compound, method, remark, result
amorphous Si93Ti7 oxynitride with 24% N, ML-DFT (r2SCAN), a learned potential made the glass, estimated gap with tail states 2.27 eV
glassy Si₃₀Te₄₅S₂₅, ML-r2SCAN+D3, a learned potential made the glass, estimated gap without tail states 1.66 eV
amorphous Ge40Ga24Se36, ML-hybrid DFT (HSE06), a learned potential made the glass, estimated gap without tail states 1.87 eV
glassy Ge₄₃Si₂₀S₃₇, ML-r2SCAN+D3, a learned potential made the glass, estimated gap without tail states 1.50 eV
amorphous Ga17Sb12Ge8S63, ML-hybrid DFT (HSE06), a learned potential made the glass, estimated gap without tail states 2.64 eV
glassy La₀.₆₃Al₀.₃₇O₁.₁₄₇N₀.₂₃₅, ML-hybrid DFT (HSE06), a learned potential made the glass, estimated gap with tail states 3.83 eV
glassy Si₀.₆₁Sr₀.₂₂Y₀.₁₇O₁.₅₄₇N₀.₀₉₉, ML-DFT (r2SCAN), a learned potential made the glass, estimated gap with tail states 4.04 eV
glassy Ga₂₅Se₇₅, ML-r2SCAN+D3, a learned potential made the glass, estimated gap without tail states 1.34 eV
glassy As₇Ga₈Te₄₅Se₄₀, ML-hybrid DFT (HSE06), a learned potential made the glass, estimated gap without tail states 1.43 eV
glassy 94.2Ga₂O₃–5.8MgO (mol%), ML-DFT (r2SCAN), a learned potential made the glass, estimated gap with tail states 3.12 eV
amorphous Al58Sc42 oxide, ML-hybrid DFT (HSE06), a learned potential made the glass, estimated gap with tail states 5.27 eV
glassy Ge₃₇As₁₃Sb₈S₃₄Te₈, ML-hybrid DFT (HSE06), a learned potential made the glass, estimated gap without tail states 1.71 eV
glassy 42.2Al₂O₃–51.9SiO₂–5.9Y₂O₃ (mol%), ML-DFT (r2SCAN), a learned potential made the glass, estimated gap with tail states 4.45 eV
glassy 46.7Ta₂O₅–40.2Y₂O₃–13.1SiO₂ (mol%), ML-hybrid DFT (HSE06), a learned potential made the glass, estimated gap with tail states 4.95 eV
amorphous Si49Sr32Al19 oxide, ML-DFT (r2SCAN), a learned potential made the glass, estimated gap with tail states 4.34 eV
amorphous Si45Se39S16, ML-r2SCAN+D3, a learned potential made the glass, estimated gap without tail states 2.14 eV
amorphous Sb22Ge9Se69, ML-r2SCAN+D3, a learned potential made the glass, estimated gap without tail states 1.37 eV
glassy Ge₂₇As₂₃Si₁₁Se₃₉, ML-r2SCAN+D3, a learned potential made the glass, estimated gap without tail states 1.47 eV
amorphous Ga20Sb10Te70, ML-hybrid DFT (HSE06), a learned potential made the glass, estimated gap without tail states 1.31 eV
glassy 96.4SiO₂–3.6La₂O₃ (mol%), ML-DFT (r2SCAN), a learned potential made the glass, estimated gap with tail states 4.86 eV
glassy 68.3SiO₂–24.2La₂O₃–7.5TiO₂ (mol%), ML-DFT (r2SCAN), a learned potential made the glass, estimated gap with tail states 3.83 eV
glassy Ge₄₇Sb₁₀Se₃₆S₇, ML-hybrid DFT (HSE06), a learned potential made the glass, estimated gap without tail states 1.62 eV
glassy 93.6GeO₂–6.4Al₂O₃ (mol%), ML-DFT (r2SCAN), a learned potential made the glass, estimated gap with tail states 3.70 eV
amorphous Sr35As32Mg22Al11 oxide, ML-DFT (r2SCAN), a learned potential made the glass, estimated gap with tail states 3.72 eV
amorphous Y66Si29Ta5 oxide, ML-hybrid DFT (HSE06), a learned potential made the glass, estimated gap with tail states 5.36 eV
glassy 56.6Al₂O₃–36.1SiO₂–7.4Ta₂O₅ (mol%), ML-DFT (r2SCAN), a learned potential made the glass, estimated gap with tail states 4.10 eV
glassy Sb₂₀Ge₇Se₅₉S₁₄, ML-hybrid DFT (HSE06), a learned potential made the glass, estimated gap without tail states 1.82 eV
amorphous Si65Au35 oxynitride with 32% N, ML-hybrid DFT (HSE06), a learned potential made the glass, estimated gap with tail states 3.16 eV
glassy Zr₀.₇₆Si₀.₂₄O₁.₃₁N₀.₄₆, ML-hybrid DFT (HSE06), a learned potential made the glass, estimated gap with tail states 3.66 eV
glassy As₁₂Ga₉Si₅Se₇₄, ML-hybrid DFT (HSE06), a learned potential made the glass, estimated gap without tail states 2.07 eV
glassy Si₂₈Ge₁₆Te₃₈S₁₈, ML-r2SCAN+D3, a learned potential made the glass, estimated gap without tail states 1.46 eV
glassy 48.8Al₂O₃–16.5Y₂O₃–34.7SiO₂ (mol%), ML-DFT (r2SCAN), a learned potential made the glass, estimated gap with tail states 4.41 eV